Estimates, from a fitted model

For each compound: ML-estimated bulk modulus [GPa]; ML-estimated thermal conductivity λ [W/m·K]
lanthanum hafnium germanide LaHfGe: 71, 3.98
ZnGeO3 (Pmma): 90, 7.2
CeZn3: 68, 17.7
rubidium cesium manganese fluoride Rb1.8Cs0.2MnF6: 19, 1.15
Fe0.998Mn0.002PO3: 90, 3.79
intermetallic YbInPd5: 140, 29.4
EuRuAu3 (I4mm): 110, 16.1
cerium chromium antimonide CeCrSb3: 77, 3.68
Ba1.8Sr1.2MoNbO8.5: 73, 1.03
AuPtPd (P-62m): 220, 64
Li3Nb7SiO21: 120, 2.12
lithium magnesium fluoride LiMgF3: 90, 6.8
ZnPt(OH)6: 70, 1.90
Ca1.01Sn1.01Fe0.01Ge0.392Si0.588O5: 120, 2.24
CoTaH2O5: 130, 2.72
Al(NiB)2: 190, 33.5
intermetallic HfWErTi: 100, 16.7
Zr0.6Ta1.4C0.92: 220, 37.3
EuZr3Cd4S13P: 57, 0.96
Mg0.73Ga2.27O4: 160, 9.5
Mn1.13As0.02Sb0.98: 36, 7.3
iridium carbide Ir2C: 320, 27.8
zirconium gold carbide Zr2AuC: 160, 18.2
barium cerium yttrium oxide BaCe0.8Y0.2O2.925: 110, 2.43